Surrogate-model predictions

Compound	Theory	Remark	W_sep [J/m2]
film of cubic GaAs(111)A on orthorhombic Ag₂BaSnSe₄(010)	ML-r2SCAN+rVV10	-	1.05
Fm-3m VN(100) on P6/mmm YSi2(11-20)	ML-r2SCAN+rVV10	-	1.24
film of trigonal Ba₃MgNb₂O₉(112̄0) on cubic Cs₂TeCl₆(110)	ML-r2SCAN+rVV10	-	0.6
film of cubic TiRe(110) on orthorhombic HfSi₂(010)	ML-r2SCAN+rVV10	-	5.1
Fm-3m Pd(100) on P21/c Pd7Se2(001)	ML-r2SCAN+rVV10	-	2.98
P41212 TeO2(100) on Pnma Ca2Ge(001)	ML-r2SCAN+rVV10	-	2.6
Pmmn RuB2(100) on P63/mmc Zn(0001)	ML-r2SCAN+rVV10	-	2.26
film of cubic HfIr₃(111) on hexagonal ScB₂(0001)	ML-r2SCAN+rVV10	-	5.88
film of hexagonal TaSi₂(101̄0) on hexagonal Pt₂Si₃(0001)	ML-r2SCAN+rVV10	-	3.21
P4/nmm CuMnAs(100) on Cmcm Zr3AlN(001)	ML-r2SCAN+rVV10	-	2.76
film of hexagonal Ta₄AlC₃(0001) on cubic CaSe(100)	ML-r2SCAN+rVV10	this method failed a lab check: work of separation	1.16
film of cubic Li(100) on cubic Th(111)	ML-r2SCAN+rVV10	-	1.24
film of rhombohedral HgIn(011̄2) on tetragonal BaO₂(001)	ML-r2SCAN+rVV10	this method failed a lab check: work of separation	0.58
film of tetragonal WSi₂(101) on hexagonal NaO(101̄0)	ML-r2SCAN+rVV10	this method failed a lab check: work of separation	2.55
F-43m AlSb(111)B on Fm-3m BaF2(111)	ML-r2SCAN+rVV10	-	0.64
I4/mmm In(110) on P6222 NbGe2(10-10)	ML-r2SCAN+rVV10	-	1.88
film of tetragonal TiAl₃(101) on hexagonal MgTe(101̄0)	ML-r2SCAN+rVV10	this method failed a lab check: work of separation	1.19
film of tetragonal WSi₂(001) on orthorhombic Nb₃B₄(001)	ML-r2SCAN+rVV10	-	5.01
film of cubic Fe(110) on orthorhombic RuAl₂(111)	ML-r2SCAN+rVV10	this method failed a lab check: work of separation	3.15
film of cubic NiSi₂(111) on cubic KH(100)	ML-r2SCAN+rVV10	this method failed a lab check: work of separation	0.49
film of hexagonal Zn(0001) on cubic Ca(110)	ML-r2SCAN+rVV10	-	1.58
Fm-3m Cu(111) on Pnma Ni2Si(101)	ML-r2SCAN+rVV10	-	3.5
film of orthorhombic TlI(010) on tetragonal PbTiO₃(100)	ML-r2SCAN+rVV10	-	0.47
film of cubic NbRh₃(111) on hexagonal Tc(0001)	ML-r2SCAN+rVV10	-	5.6
film of orthorhombic LiC(101) on orthorhombic ZnGeN₂(100)	ML-r2SCAN+rVV10	-	1.06
film of monoclinic Cu₆Sn₅(001) on tetragonal W₂B(101)	ML-r2SCAN+rVV10	-	3.44
film of hexagonal Ti₂GaC(0001) on cubic TbMg(110)	ML-r2SCAN+rVV10	-	2.81
P-6m2 MoP(10-11) on P63/mmc Cr2AlC(0001)	ML-r2SCAN+rVV10	-	4.83
P63/mmc Sr(0001) on P-3m1 MgI2(0001)	ML-r2SCAN+rVV10	this method failed a lab check: work of separation	0.27
film of tetragonal Hf₂Si(001) on tetragonal Ag₂BaGeS₄(001)	ML-r2SCAN+rVV10	this method failed a lab check: work of separation	3
Ti(0001) on a N-ended TaN(112̄1) (ε-TaN structure) substrate	ML-r2SCAN+rVV10	this method has passed no lab check, and failed one on pairs that react	5.03
film of cubic InAs(110) on orthorhombic CaTiO₃(001)	ML-r2SCAN+rVV10	-	0.55